A machine-learned model estimated all of the following values to approximate the stated functional; they are not calculations or measurements. Some random noise has been added.

With the ML-r2SCAN+rVV10 functional, the work of separation for Al3Sc(111) bonded to anti-CdI2-type Ta2C(0001) with an amount of C equivalent to 0.19 ML in between (remark: this method has passed no lab check, and failed one on pairs that react) works out to 4.0 J/m².
We consider the Bi(0001)/A-type sesquioxide-type La2O3(0001) junction incorporating 10.0 atoms of H per square nanometre (remark: not checked against measurements), for which the ML-r2SCAN relaxed separation work (lower of the values for leaving the impurity on the film or on the substrate) is 0.1 J/m².
Going by ML-r2SCAN+rVV10, the relaxed adhesion energy (work per area to split the interface, minimized over which surface keeps the impurity) for Nb(110) on Ti-ended Mn5Si3-type Ti5Si3(0001) with F at 1/4 monolayer coverage trapped beneath the film (remark: this method has passed no lab check, and failed one on pairs that react) should be 2.3 J/m2.
The ML-r2SCAN relaxed separation work for the Sn(100)/TaN(001) (rock salt structure) junction incorporating 1.20 ML of S (remark: not checked against measurements) is 0.4 J/m².
ML-r2SCAN predicts the relaxed separation work (lower of the values for leaving the impurity on the film or on the substrate) for the RuAl(110)/Sr-ended SrHfO3(101) (orthorhombic perovskite structure) stack with 10.5 atoms of Cl per square nanometre between the layers (remark: not checked against measurements) to be about 0.5 J/m².
Question: For the Ta(110)/tetragonal zirconia-type ZrO2(001) interface with Cl impurities at 3.9e14 cm⁻² (remark: this method failed a lab check: a work of adhesion's change between two substrates), what is the relaxed interfacial work of separation in ML-r2SCAN+rVV10? Answer: 0.6 J/m2.
